Rough figures, taken from calculations and perturbed at random

quartz (O$_2$Si) in P3$_2$21, complex of Mg at the Si position and Al at the Si position / approximate HSE / binding energy E$_b$ (($\mathrm{Al_{Si}}$–$\mathrm{Mg_{Si}}$)′′ formed from $\mathrm{Al_{Si}}$′ + $\mathrm{Mg_{Si}}$′, energy cost of separating the pair): -0.59 eV
zinc-blende InP in F-43m, Si on In's site next to a vacancy of P / approximate HSE / binding energy E$_b$ (neutral defects, energy cost of separating the pair): 0.27 eV
bixbyite In2O3 in Ia-3, Ge on In's site next to Hf on In's site / approximate HSE / binding energy E$_b$ (neutral defects, energy cost of separating the pair): -0.25 eV
α-Al$_2$O$_3$ in R$\bar{3}$c, complex of F at the O position and C at the O position / approximate HSE (remark: C_O–F_O(+4) may not be converged) / binding energy E$_b$ (($\mathrm{C_{O}}$–$\mathrm{F_{O}}$)$^{••••}$ formed from $\mathrm{C_{O}}^{•••}$ + $\mathrm{F_{O}}^{•}$, energy cost of separating the pair): -0.99 eV
bixbyite O$_3$Y$_2$, complex of H at an interstitial site and H at an interstitial site / approximate HSE / binding energy E$_b$ (Fermi level at the host's own trapped hole's level, energy cost of separating the pair): -0.94 eV
tetragonal O$_4$SiZr in I4$_1$/amd, complex of La at the Zr position and Al at the Si position / approximate HSE / binding energy E$_b$ (($\mathrm{Al_{Si}}$–$\mathrm{La_{Zr}}$)′ formed from $\mathrm{Al_{Si}}^{×}$ + $\mathrm{La_{Zr}}$′, energy cost of separating the pair): 0.17 eV
monoclinic HfO$_2$, complex of Cu at an interstitial site and Si at the Hf position / approximate HSE / binding energy E$_b$ (($\mathrm{Si_{Hf}}$–$\mathrm{Cu_{i}}$)$^{••}$ formed from $\mathrm{Si_{Hf}}^{×}$ + $\mathrm{Cu_{i}}^{••}$, energy cost of separating the pair): 1.33 eV
monoclinic HfO$_4$Zr in Pc, complex of an O-site vacancy and Si at the Hf position, an ordered alloy / approximate HSE / binding energy E$_b$ (neutral defects, energy cost of separating the pair): 0.82 eV